Compound; Space group; Case; Functional; Result
Mg₃Be₆C₃N₂; Ccce; T/K = 300; ML-r²SCAN; isotope-pure lattice thermal conductivity (LTC) 15 W m-1 K-1
Cu₃NbO₂Se₂; P2₁/m; -; ML-r²SCAN; isotopically pure average lattice thermal conductivity at 300 K (r2SCAN, BTE) 1.6 W m-1 K-1